Calculated results with some random noise added

According to approximate HSE06, Al on Ge's site next to Hf on Ge's site in quartz-type GeO2 has a binding energy (positive if they attract) (between neutral defects) of 0.13 eV.
According to approximate HSE06, Si substituting for Ga beside N in place of one O atom in InGaZnO4 in P2/m (an ordered alloy) (remark: N_O(+5) may not be converged) has a binding energy at E_F = the valence band's top of -2.96 eV.
According to approximate HSE06, the Ti_Hf-Y_Hf pair in HfZrO4 in Pc (an ordered alloy) has a fixed-charge binding energy (q = -1) of -0.14 eV.
At the approximate HSE06 level, a complex of substitutional Mg on the Si site and B substituting for Si at nearest-neighbour separation in α-quartz SiO2 (remark: the host may rearrange around B_Si–Mg_Si(+2); the host may rearrange around Mg_Si(+1); a lower state of Mg_Si(+1) may be missing) shows an energy gain upon B_Si(+1) + Mg_Si(+1) → B_Si–Mg_Si(+2) of 1.91 eV.
According to approximate HSE06, C on the Al site next to substitutional Si on the Al sublattice in α-Al2O3 has a binding energy (positive if they attract) (Fermi level at the valence band's top) of -0.26 eV.
At the approximate HSE06 level, B on Al's site next to Mg on Al's site in w-AlN shows a binding energy of the complex formed via B_Al(+1) + Mg_Al(0) → B_Al–Mg_Al(+1) of 0.79 eV.
According to approximate HSE06, the Al_Zn-Na_Zn pair in wurtzite ZnO in P63mc (remark: a level of Na_Zn may be missing) has a stabilization energy of the pair in Al_Zn(+1) + Na_Zn(-1) → Al_Zn–Na_Zn(0) of 0.45 eV.
At the approximate HSE06 level, Mg on the Hf site next to Zr on the Hf site in m-HfO2 shows a Fermi-level-dependent binding energy at the conduction band's bottom of 0.01 eV.